1. Ti3CoSi2C in No. 227: ML-DFT (r2SCAN) ρ(300 K) 90 μΩ-cm
2. OsCu12Pt3Sb16 in No. 189, (10-11) slab: ML-RPBE Ead of C using RPBE 3.4 eV
3. Cu2O2IH in No. 1, (011) slab: ML-r²SCAN+rVV10 surface energy σ 0.4 J/m2
4. LiC(011) [Immm]/ZrO2(100) [P42/nmc] heterojunction, lattice match 3: ML-r²SCAN+rVV10 with HSE06 band edges valence band offset ΔEv (positive if lower in ZrO2) 0.2 eV
5. AgInSe2 (silver indium selenide) in No. 122, Mg incorporated on the In sublattice (Mg_In): ML-hybrid DFT (HSE06) (remark: further charges may be stable) (0/-) charge transition level above the VBM 0.0 eV
6. RuPSe in P21/c, Te on Se's site, in the growth that favours it most: ML-r²SCAN with HSE06 band edges (remark: further charges may be stable) defect formation energy E^f for a mid-gap Fermi level 0.4 eV
7. non-crystalline LaAlSrOx (La:Al:Sr = 50:38:12): ML-r²SCAN+rVV10 (remark: a learned potential made the glass) energy of formation from the elements -3.5 eV per atom
8. Zr2PtGa3 in Cm, (110) surface: ML-DFT (r2SCAN) surface energy σ 1.6 J/m2
9. CeHf6B4Pt2Rh4 in No. 2: ML-DFT (r2SCAN) ρ(300 K) 83 μΩ-cm
10. K3Mg2AsO6 in No. 12, (100) slab: ML-DFT (r2SCAN) ionization potential (IP) 2.8 eV
11. ordered ZnSn0.5Ge0.5F6 in No. 148, (10-14) slab: ML-r²SCAN+U surface energy σ 0.6 J/m2
12. Tl3Co/amorphous HfSiO4 interface: ML-DFT (r2SCAN) (remark: a learned potential made the glass) unrelaxed work of adhesion 0.3 J/m2
13. Ir2GaGe3 in No. 224, (211) slab: ML-DFT (r2SCAN) E_vac − EF 4.6 eV
14. Ti(0001)/PbWO4(101) interface: ML-r²SCAN+rVV10 with HSE06 band edges Schottky barrier Φn 1.2 eV
15. Sr2RhAgC in No. 139: ML-DFT (r2SCAN) ρ(300 K) 15 μΩ-cm
16. K6Ba6In5GaP12 in P21212: ML-r²SCAN+rVV10 ΔEf -0.8 eV per atom
17. Mg3Te2S in Cc, interstitial S, in the growth that favours it most: ML-r²SCAN+rVV10 with HSE06 band edges (remark: further charges may be stable) defect formation energy E^f for a mid-gap Fermi level 2.1 eV
18. Sr2Ga2Te5 in Pna21, (201) surface: an ML model of the study of adsorption in HSE06 (starting from r²SCAN's structures) HSE06 ΔE_ads(S) -0.1 eV
19. Ta14WAg in No. 65: ML-DFT (r2SCAN) plasma frequency ωp 5.0 eV
20. Fd-3m LaPt2(100) on P42/nmc HfO2(001): ML-r²SCAN+rVV10 (remark: this method failed a lab check) work of separation (WoS) 1.8 J/m2
21. ordered CdGeAs1.5P0.5 in No. 5, La incorporated on the P sublattice (La_P), growth conditions giving the lowest defect formation energy: ML-r²SCAN+rVV10 with HSE06 band edges (remark: further charges may be stable) defect formation energy E^f for a mid-gap Fermi level 2.7 eV
22. non-crystalline Ga–Ge–Se (9 at.% Ga, 16 at.% Ge and 75 at.% Se): ML-DFT (r2SCAN) (remark: a learned potential made the glass) static k value 9
23. Cr2(CO2)3 in R-3c, (01-12) surface, from the bulk band edges: ML-DFT (r2SCAN) ionization potential (IP) 5.6 eV
24. GdGa2 in No. 8: ML-DFT (r2SCAN) bulk modulus K 78 GPa